# Learned estimates of DFT results for real and hypothetical materials

Formula & Space group & System & Method & Remark & Result \\
\hline
CuBSe$_{2}$(101)/cubic Y$_{2}$S$_{3}$(110) & - & - & ML-r²SCAN+rVV10 with HSE06 band edges & - & valence offset (film less substrate) 1.62 eV \\
Ta$_{2}$Ni(110)/GaSb(111)A & - & - & ML-r²SCAN+rVV10 with HSE06 band edges & this method failed a lab check & electron barrier 0.50 eV \\
Bi2(PO4)3 & C2/c & neutral P vacancy, P-rich & ML-DFT (r2SCAN) & - & formation energy 10.35 eV \\
tin ditelluride (SnTe$_{2}$) & P$\bar{3}$m1, No. 164 & (01$\bar{1}$2) surface & ML-DFT (r2SCAN) & - & work function 5.10 eV \\
crystalline W$_{3}$PdC$_{4}$/a-HfO$_{2}$ & - & - & ML-DFT (r2SCAN) & a learned potential made the glass; this method failed a lab check & effective work function 4.37 eV \\
Cu$_{3}$Ag$_{3}$Sn$_{2}$As$_{7}$P$_{7}$ & P2$_{1}$/m, No. 11 & - & ML-DFT (r2SCAN) & - & shear modulus 34.3 GPa \\
sodium lanthanum tungstate (NaLaW$_{2}$O$_{8}$) & I$\bar{4}$, No. 82 & - & ML-PBE0 & - & electronic permittivity 3.36 \\
a-Ta$_{0.9}$Ge$_{0.1}$O$_{2.45}$ deposited on monolayer MoS$_{2}$ & - & - & ML-r²SCAN with hybrid band edges & a learned potential made the glass; this method failed a lab check & electron barrier 1.13 eV \\
intermetallic AlV$_{30}$Ga$_{3}$Rh$_{6}$ & I$\bar{4}$m2, No. 119 & Rh and V on each other's sites, charge: 0 & ML-DFT (r2SCAN) & - & energy to exchange two nearby atoms -0.13 eV \\
Ca$_{3}$WO$_{6}$(10$\bar{1}$)/MoSe$_{2}$(0001), fit 2 & - & - & ML-r²SCAN+rVV10 with HSE06 band edges & - & valence offset (film less substrate) -1.98 eV \\
Im-3m Ta(110) on R-3m Bi2Te2Se(0001), fit 2 & - & - & ML-r²SCAN+rVV10 & this method failed a lab check & work of separation 2.05 J/m² \\
Ba2GeO4 & P21/c & Ho on Ba's site & ML-DD-RSH-CAM & further charges may be stable; 4f levels left out & transition level above valence band (+1/0) 6.18 eV \\
RuHg$_{7}$As$_{16}$ (ruthenium mercury arsenide) & P1, No. 1 & (1$\bar{1}$1) surface & ML-RPBE & - & adsorption energy of H by RPBE -0.05 eV \\
junction between Al$_{0.9375}$In$_{0.0625}$P and GaSb$_{0.125}$P$_{0.875}$, coherently strained to (110)-oriented Al$_{0.625}$Ga$_{0.375}$P & - & - & ML-HSE06 + SOC & this method failed a lab check & electron barrier from the first layer into the second 0.42 eV \\
junction between PbSnO$_{3}$ and Pb$_{0.5}$Ca$_{0.5}$HfO$_{3}$, coherently strained to (001)-oriented LaGaO$_{3}$ & - & - & an ML model of a dielectric-dependent hybrid + SOC & this method failed a lab check & electron barrier from the first layer into the second 1.82 eV \\
junction between GaAs and Sn$_{0.09375}$Ge$_{0.90625}$, coherently strained to (001)-oriented Ge & - & - & ML-HSE06 + SOC & this method failed a lab check & electron barrier from the first layer into the second -0.06 eV \\
SrGa$_{2}$Ge$_{2}$O$_{8}$ & P2$_{1}$/c, No. 14 & point defect $\mathrm{V_{O}}$, in the growth that favours it most & ML-r²SCAN with HSE06 band edges & further charges may be stable & formation energy with Fermi level in mid gap 0.80 eV \\
crystalline VN/a-ZrO$_{2}$, interfacial oxygen 7 nm⁻² & - & - & ML-DFT (r2SCAN) & a learned potential made the glass & unrelaxed work of separation 3.83 J/m² \\
As$_{2}$(TeO$_{3}$)$_{2}$(TeO$_{4}$) & Cmc2$_{1}$, No. 36 & (010) surface, from the bulk band edges & ML-hybrid DFT (HSE06) & - & ionization potential 8.46 eV \\
Cd$_{2}$In$_{2}$Se$_{5}$ (cadmium indium selenide) & C2, No. 5 & (131) surface, from the bulk band edges & ML-hybrid DFT (HSE06) & - & ionization potential 6.34 eV \\
intermetallic LiY$_{2}$In$_{2}$Pd & P4/mmm, No. 123 & - & ML-DFT (r2SCAN) & - & estimated band gap 0.00 eV \\
Co$_{2}$AgSb$_{3}$ (cobalt silver antimonide) & Pnnm, No. 58 & - & ML-DFT (r2SCAN) & without LO-TO splitting & highest zone-center phonon frequency 251 cm⁻¹ \\
Y3ZnAl3Si2 & P-62m & - & ML-DFT (r2SCAN) & - & bulk modulus 88 GPa \\
Zr$_{6}$InRe$_{9}$N$_{19}$ (zirconium indium rhenium nitride) & P$\bar{6}$m2, No. 187 & (0001) surface & ML-DFT (r2SCAN) & - & work function 4.97 eV \\
intermetallic LaRuGa$_{2}$ & P2$_{1}$/m, No. 11 & - & ML-DFT (r2SCAN) & - & resistivity at 300 K 75 μΩ cm \\
Yb$_{3}$Si$_{5}$/GaN(000$\bar{1}$) & - & - & ML-r²SCAN with HSE06 band edges & this method failed a lab check & electron barrier 0.59 eV \\
ZrAl$_{3}$/ZnS(001) & - & - & ML-r²SCAN with HSE06 band edges & this method failed a lab check & electron barrier 0.95 eV \\
Zn$_{2}$GeS$_{2}$ & Imm2, No. 44 & (100) surface & ML-r²SCAN+D4 & - & surface energy 0.65 J/m² \\
Y$_{4}$Ni$_{3}$C$_{5}$ (yttrium nickel carbide) & C2/m, No. 12 & - & ML-DFT (r2SCAN) & - & shear modulus 54 GPa \\
PdBe & P213 & - & ML-DFT (r2SCAN) & - & shear modulus 46.7 GPa \\
Ba$_{3}$SrU$_{2}$As$_{6}$ (barium strontium uranium arsenide) & P2$_{1}$, No. 4 & - & ML-hybrid DFT (HSE06) & - & estimated band gap 1.12 eV \\
KTlTe$_{2}$Se$_{2}$O$_{9}$ & P$\bar{1}$, No. 2 & - & ML-DFT (r2SCAN) & - & static dielectric constant 13.9 \\